CrF₇W in C2/c, #15; ML-DFT-r2SCAN; vibrational free energy at 600 K: -78 meV/atom
GaS₆Sc₃ in Cmc2₁, #36, Mg-on-Ga substitution, under the most favorable growth conditions for the defect; ML-r²SCAN with HSE06 band edges (remark: further charges may be stable); formation energy at the VBM for charge state -1: 1.8 eV
Au₅PY₆ in Immm, #71; ML-DFT-r2SCAN; volume-normalized absorption cross section of a small nanosphere in water (400–700 nm): 23 μm²/μm³
AsCrSe₄ in C2/m, #12; ML-r²SCAN+rVV10; total magnetic moment per atom: 0.01 μ_B/atom
AuIn₃O₆ in P2/m, #10; ML-DFT-r2SCAN; transverse speed of sound: 2.6 km s⁻¹
MgO2 in Pa-3; ML-DFT-r2SCAN; energy separation between the two highest valence bands: 0.00 eV
Br₄CsNaZn in P2₁/m, #11; ML-r²SCAN+rVV10 shifted to the HSE06 gap; static index of refraction (electronic only): 1.8
NbPd₅V₆ in Immm, #71; ML-DFT-r2SCAN; E_form (SOC): -0.2 eV atom⁻¹
La₃₆O₇₂SbW₅ in P1̄, #2; ML-DFT-PBEsol; volume: 16 Å^3/atom
PtSb(101̄1)/AgAlSe₂(101); ML-r²SCAN+rVV10 with HSE06 band edges (remark: this method failed a lab check); Schottky barrier height for holes: 1.1 eV
Al₆HfSi₂ in P6̄2m, #189; ML-DFT-r2SCAN; mean sound velocity v_m: 3.2 km s⁻¹
Ba₄Ir₈MgSn₈Zn in Cmme, #67; ML-DFT-r2SCAN; elastic stiffness constant C66: 33 GPa